formula & space group & system & method & remark & result \\
\hline
HgZn2S3 & R-3 & temperature: 300 & ML-r²SCAN+rVV10 & - & lattice contribution to the thermal conductivity at 300 K (directional average, single isotope per element, r2SCAN + BTE) 1.89 W/m-K \\
Ca$_6$MnGe$_4$O$_{15}$ & Pc, No. 7 & - & ML-r²SCAN+U, with HSE06's ε∞ & - & static relative permittivity 10.5 \\
RhTe$_2$ contact to BiOCl monolayer & - & - & ML-r²SCAN+rVV10 & - & unrelaxed work of adhesion 0.23 J m-2 \\
monoclinic OsI6F2 & No. 14 & - & ML-r²SCAN+rVV10 & - & effective mass of a hole (m*$_h$) 1.29 mₑ \\
Y2MgAl4B4O16 & P-1 & - & ML-r²SCAN & without LO-TO splitting & highest-frequency Γ mode without LO–TO splitting 1273 cm⁻¹ \\
AuGa on InAlAs2(001) & - & - & ML-r²SCAN & - & interfacial energy per unit area (γ$_{int}$) 0.59 J m-2 \\
Sr$_2$Mg$_3$Sc$_{10}$Ga$_5$Ir$_{12}$Ru$_8$ & P4/nmm, No. 129 & - & ML-r²SCAN & - & plasma energy ħω_p 3.60 eV \\
NiHfO$_3$ & P6$_3$22, No. 182 & - & ML-HSE06 & - & E$_f$ -2.60 eV/atom \\
Na$_5$Bi$_6$Sb$_{12}$ (0001) & P$\bar{3}$m1, No. 164 & - & ML-r²SCAN+rVV10 & - & work function φ 3.88 eV \\
Na$_3$Mg$_4$Sn$_{12}$Ge$_2$Ru$_3$ & R$\bar{3}$m, No. 166 & - & ML-r²SCAN+rVV10 & - & rigidity modulus 28.0 GPa \\
SrAsTaO$_6$ (11$\bar{2}$2) & P312, No. 149 & from the bulk band edges & ML-HSE06 & - & VBM depth below vacuum 8.42 eV \\
ordered Cs$_{0.5}$K$_{1.5}$S & P$\bar{4}$m2, No. 115 & - & ML-r²SCAN+rVV10 & - & effective mass of a hole (m*$_h$) 4.1 mₑ \\
K3Na3Pr4Y2O12 & C2/m & - & ML-r²SCAN+rVV10, quasi-harmonic to first order & - & average linear CTE at 300 K (r2SCAN) 12.6 ×10⁻⁶ K⁻¹ \\
CePtAsN (1 1 1) & P4/nmm, No. 129 & - & an ML model of the study of adsorption in HSE06+D4 (starting from r²SCAN's structures) & - & ΔE_H* (HSE06+D4) -0.58 eV \\
trigonal AgTmTe2 & No. 156 & - & ML-r²SCAN & - & rigidity modulus 14.3 GPa \\
Tl(0001) on YOF(0001) (rhombohedral oxyfluoride structure) & - & - & ML-r²SCAN+rVV10 with HSE06 band edges & - & Schottky barrier to the conduction band 2.44 eV \\
amorphous Si$_{16.9}$P$_{16.9}$O$_{46.3}$N$_{19.9}$ & - & - & ML-r²SCAN with HSE06's shift & a learned potential made the glass; this method failed a lab check & estimated E$_{Tauc}$ 5.73 eV \\
BaGdB$_4$C$_4$ (2 2 1) & P4/mbm, No. 127 & - & ML-PBEsol & - & work function φ 2.57 eV \\
CoAl(110) on HfSiO$_4$(101) & - & - & ML-r²SCAN+rVV10 with HSE06 band edges & - & Schottky barrier to the conduction band 3.48 eV \\
Pnma GeSe(001) on Fm-3m CaF2(111) & - & - & ML-r²SCAN+rVV10 with HSE06 band edges & - & VBO (GeSe − CaF$_2$) 4.80 eV \\
P3Pt2OF13 & Amm2 & - & ML-r²SCAN+rVV10 & - & E$_f$ -2.26 eV/atom \\
Hf$_3$Sn (1 0 0) & P4$_2$/n, No. 86 & - & ML-r²SCAN+rVV10 & - & work function φ 3.87 eV \\
Cs2MnS2 & Ibam & (110) surface, from the bulk band edges & ML-r²SCAN+rVV10 & - & VBM depth below vacuum 2.19 eV \\
AgCd2InS4 & Pmn21 & - & ML-r²SCAN & without LO-TO splitting & highest-frequency Γ mode without LO–TO splitting 322 cm⁻¹ \\